Estimates from a network trained on simulations for known or invented materials (not first-principles results)

1. LaZr9C4N5 (space group No. 212): ML-r²SCAN+rVV10 plasma frequency ω_p 3.44 eV
2. Ba2Ag2Sn (space group No. 71): ML-r²SCAN bulk modulus B_0 36.2 GPa
3. KZn13 (space group Fm-3c): ML-r²SCAN predicted energy band gap 0.00 eV
4. C30H16Cl2CuN4O4 (space group P-1), Si on Cu's site: ML-r²SCAN with HSE06 band edges (remark: further charges may be stable) donor level (0/+) above E_v 2.01 eV
5. K6TeBr4 (space group No. 63): ML-r²SCAN+rVV10 m_h* 2.41 mₑ
6. GaAlTeSe2 (space group No. 9): ML-HSE06 predicted energy band gap 2.15 eV
7. Ba2CaSO6 (space group No. 35), neutral point defect V_O, at the O-rich extreme: ML-HSE06 defect formation enthalpy ΔH_f 3.33 eV
8. SrCuHfO5 (space group No. 15): ML-r²SCAN+U plasma frequency ω_p 1.28 eV